Estimated by a model fitted to DFT

At the estimated r2SCAN+rVV10 level, a Cr(100) (Im$\bar{3}$m)/MnPt(001) (P4/mmm) stack shows a work of separation per unit area of 3.72 J/m2. According to estimated r2SCAN+rVV10, a Ba$_{2}$In$_{2}$O$_{5}$(100) (Ima2)/CdS(100) (F$\bar{4}$3m) stack has a work of separation per unit area of 2.29 J/m2. According to estimated r2SCAN+rVV10, an IrSi(011) (Pnma)/InSe(0001) (P6$_{3}$/mmc) stack (remark: this method failed a lab check: work of separation) has a work of separation per unit area of 0.52 J/m2. According to estimated r2SCAN+rVV10, a HgPo(110) (Fm$\bar{3}$m)/FeAl$_{3}$Si$_{2}$(001) (Pbcn) stack has a work of separation per unit area of 1.93 J/m2. According to estimated r2SCAN+rVV10, a HfN(100) (Fm$\bar{3}$m)/Sc$_{2}$Si$_{2}$O$_{7}$(010) (C2/m) stack (remark: this method failed a lab check: work of separation) has a work of separation per unit area of 1.85 J/m2. According to estimated r2SCAN+rVV10, a Cr$_{2}$AlC(0001) (P6$_{3}$/mmc)/BaGeO$_{3}$(001) (P2$_{1}$2$_{1}$2$_{1}$) stack (remark: this method failed a lab check: work of separation) has a work of separation per unit area of 1.12 J/m2. At the estimated r2SCAN+rVV10 level, Sr(001) deposited on Ga-ended 211 MAX-type Ti$_{2}$GaC(0001) (remark: this method has passed no lab check, and failed one on pairs that react) shows an interface separation energy of 1.62 J/m2. At the estimated r2SCAN+rVV10 level, an YZn(100) (Pm$\bar{3}$m)/NbPd$_{3}$(001) (I4/mmm) stack shows a work of separation per unit area of 3.48 J/m2. At the estimated r2SCAN+rVV10 level, P4/nmm ZrSiSe(001) on C2/m SrBi2O4(100) (remark: this method failed a lab check: work of separation) shows a work of separation per unit area of 0.3 J/m2. At the estimated r2SCAN+rVV10 level, a Re(10$\bar{1}$1) (P6$_{3}$/mmc)/CuInS$_{2}$(110) (I$\bar{4}$2d) stack (remark: this method failed a lab check: work of separation) shows a work of separation per unit area of 2.99 J/m2. According to estimated r2SCAN+rVV10, a ScRh$_{3}$(110) (Pm$\bar{3}$m)/SiO$_{2}$(100) (P4$_{1}$2$_{1}$2) stack (remark: this method failed a lab check: work of separation) has a work of separation per unit area of 2.8 J/m2. At the estimated r2SCAN+rVV10 level, Fm-3m Al(100) on I4/mmm MoSi2(001) shows a work of separation per unit area of 2.38 J/m2.